Machine-learning estimates for possibly hypothetical materials

- (11-20) rhombohedral Cu4Co3Zr5Ge8 surface (R3m): ML-r²SCAN E_vac − EF 4.3 eV
- Fm-3m PbTe(100)/P2_1/c ZrO2(110) interface, coincidence cell 2: ML-r²SCAN+rVV10 (remark: this method failed a lab check) separation work 0.6 J/m^2
- Fm-3m LaSb(100)/R-3m RbLuSe2(10-14) interface: ML-r²SCAN+rVV10 (remark: this method failed a lab check) separation work 0.7 J/m^2
- a-TiO1.71N0.19 on top of monolayer WSe2: ML-r²SCAN with hybrid band edges (remark: a learned potential made the glass; this method failed a lab check) CBO (Ti1O1.71N0.19 relative to WSe2) -0.4 eV